Rough figures, taken from calculations and perturbed at random

approximate HSE06 predicts that one Nb atom in place of a host Hf atom next to one F atom in an interstitial position in monoclinic HfO2 (remark: Nb_Hf–F_i can rearrange into a lower defect; the host may rearrange around F_i(0); F_i can rearrange into a lower defect) has a charge-neutral pair binding energy of 2.99 eV.

approximate HSE06 gives a missing carbon atom beside sulfur in place of one carbon atom in 4H-SiC a pair binding energy at total charge +1 of 2.35 eV.